Machine-learning estimates, not calculations

Within ML-predicted r²SCAN+rVV10, hexagonal Ho(10-10) with a CsCl-type PrHg(100) overlayer is found to have a work of separation of 2.5 J/m². Within ML-predicted r²SCAN+rVV10, Pm-3m AuZn(111) on Fm-3m NaCl(110) (remark: this method failed a lab check: work of separation) is found to have a work of separation of 0.5 J/m². Within ML-predicted r²SCAN+rVV10, tetragonal MgAs4(100) with an orthorhombic Ru4Si3(010) overlayer (remark: this method failed a lab check: work of separation) is found to have a work of separation of 1.8 J/m². tetragonal Sr2ZnN2(110) with a bcc K(110) overlayer was studied in ML-predicted r²SCAN+rVV10 (remark: this method failed a lab check: work of separation), where its work of separation equals 0.4 J/m². Within ML-predicted r²SCAN+rVV10, orthorhombic NiSi(011) with a cubic LaMg(100) overlayer is found to have a work of separation of 2.9 J/m². tetragonal Zr2Ni(110) with a cubic ZrB12(111) overlayer was studied in ML-predicted r²SCAN+rVV10, where its work of separation equals 6.8 J/m². Within ML-predicted r²SCAN+rVV10, cubic MgPd(110) with a hexagonal Ti2GaC(10-10) overlayer is found to have a work of separation of 2 J/m². Within ML-predicted r²SCAN+rVV10, a Bi(0001)/Al2O3(01−12) (corundum type) stack (remark: this method failed a lab check: a work of adhesion's change between two substrates) is found to have a work of separation of 0.4 J/m². L10 MnPt(101) with a tetragonal CoSn2(101) overlayer was studied in ML-predicted r²SCAN+rVV10, where its work of separation equals 2.4 J/m². Within ML-predicted r²SCAN+rVV10, P-6m2 NbN(10-10) on Pm-3m MgAu(111) is found to have a work of separation of 1.7 J/m². Cmcm BaPd(111) on Fm-3m Au(111) was studied in ML-predicted r²SCAN+rVV10, where its work of separation equals 1.9 J/m². tetragonal Sn(110) with a tetragonal Ti3Ge(110) overlayer was studied in ML-predicted r²SCAN+rVV10, where its work of separation equals 2.2 J/m². hexagonal GaS(0001) with a cubic V3Sb(111) overlayer was studied in ML-predicted r²SCAN+rVV10 (remark: this method failed a lab check: work of separation), where its work of separation equals 1.1 J/m². AlB2-type YSi2(11-20) with a cubic CoAl(111) overlayer was studied in ML-predicted r²SCAN+rVV10, where its work of separation equals 4.1 J/m². R-3m Sb(0001) on Cmc21 BaZnF4(110) was studied in ML-predicted r²SCAN+rVV10 (remark: this method failed a lab check: work of separation), where its work of separation equals 0.3 J/m². orthorhombic SrCO3(101) with a rhombohedral IrF3(01-12) overlayer was studied in ML-predicted r²SCAN+rVV10, where its work of separation equals 1.4 J/m². Within ML-predicted r²SCAN+rVV10, cubic CsF(100) with a hexagonal AlB2(10-11) overlayer (remark: this method failed a lab check: work of separation) is found to have a work of separation of 0.7 J/m². an Au(001)/HfO2(101) (tetragonal zirconia type) stack was studied in ML-predicted r²SCAN+rVV10 (remark: this method failed a lab check: a work of adhesion's change between two substrates), where its work of separation equals 0.8 J/m². Within ML-predicted r²SCAN+rVV10, CrB-type TaB(010) with a marcasite-type NiSb2(010) overlayer is found to have a work of separation of 3.1 J/m². rhombohedral Y2C(0001) with a cubic NiMnSb(111) overlayer was studied in ML-predicted r²SCAN+rVV10, where its work of separation equals 2.5 J/m². tetragonal ZrO2(100) with an orthorhombic MgTi2O5(001) overlayer was studied in ML-predicted r²SCAN+rVV10, where its work of separation equals 1.9 J/m². a CuZn(110)/rock salt-structured ZrC(110) stack was studied in ML-predicted r²SCAN+rVV10 (remark: this method has passed no lab check, and failed one on pairs that react), where its work of separation equals 3.3 J/m². Within ML-predicted r²SCAN+rVV10, cubic LiCl(100) with a monoclinic LuNbO4(110) overlayer is found to have a work of separation of 0.7 J/m². Within ML-predicted r²SCAN+rVV10, hexagonal Hf5Si3(10-10) with a cubic FeCo(110) overlayer is found to have a work of separation of 4.7 J/m².